A machine-learned model estimated all of the following values to approximate the stated functional; they are not calculations or measurements. Some random noise has been added.

The ML-estimated HSE06 number for the binding energy (energy released when two neutral defects form a neutral pair) of the first-neighbour pair formed by one Pd atom in place of a host Mo atom and an adsorbed Hf atom in monolayer MoSe2 is 3.0 eV.
The table lists the ML-estimated HSE06 association energy (energy released on pairing, with all species neutral) for a single Fe atom replacing Al paired with the H-on-O substitution at nearest-neighbour distance in Al2O3 (C2/m) as 0.5 eV.
If ML-estimated HSE06 is used for the nearest-neighbour configuration of an extra O atom between lattice sites and a single Fe interstitial in HfZrO4, the resulting neutral-pair binding energy is 3.77 eV.
Entry for a pair of adjacent defects in anatase TiO2 comprising H at a site normally held by O and the Ni-on-Ti substitution: ML-estimated HSE06 binding energy (drop in energy from two distant neutral defects to one neutral pair) = 1.3 eV.
Using ML-estimated HSE06, we find that the pair binding energy for monolayer MoS2 with a single Cu adatom sitting right next to an adsorbed Mn atom (remark: all defects neutral) is 1.1 eV.
If you need the pair binding energy (energy of the isolated neutral defects minus that of the neutral pair) for an interstitial Ni atom with a single O interstitial as its nearest neighbour in θ-Al2O3, ML-estimated HSE06 gives about 3.6 eV.
Entry for the first-neighbour pair formed by the Te_O substitutional defect and the Bi-on-Hf substitution in HfSiO4 (I41/amd): ML-estimated HSE06 neutral-pair binding energy = 1.1 eV.
For the pair stabilization energy (energy saved by combining two neutral defects into a neutral complex) of one Al atom in an interstitial position and a single In atom replacing Y side by side in Y2O3 (Ia-3), ML-estimated HSE06 yields 1.42 eV.
ML-estimated HSE06 predicts the defect binding energy (pair and separate parts all uncharged, positive means bound) for rhombohedral LaAlO3 containing P occupying one Al site and an extra Pt atom between lattice sites as nearest neighbours to be about 2.2 eV.
The ML-estimated HSE06 value of the binding energy (cost of moving the two defects far apart, all species neutral) for Ga substituting for Si with Bi at a site normally held by Si as its nearest neighbour in 3C-SiC is about 1.90 eV.
The ML-estimated HSE06 functional places the binding energy (neutral pair relative to its separate neutral parts, positive if bound) for a single H adatom with the W_Mo substitutional defect as its nearest neighbour in monolayer MoSe2 at 1.95 eV.
In ML-estimated HSE06, the pairing energy (isolated neutral defects minus neutral pair, positive if bound) associated with one Mn atom in place of a host Ga atom next to one Hf atom in an interstitial position in In0.5Ga0.5As, with In and Ga in alternate (001) planes (the real alloy is mostly random) is 1.2 eV.
With the ML-estimated HSE06 functional, the pair binding energy (energy of the isolated neutral defects minus that of the neutral pair) for the Cu interstitial and substitutional Sr on the Zn site on neighbouring sites in wurtzite ZnO works out to 0.5 eV.
With ML-estimated HSE06, the binding energy (energy released when two neutral defects form a neutral pair) for InGaZnO4 with Si at a site normally held by Ga sitting right next to the Ga monovacancy is 3.2 eV.
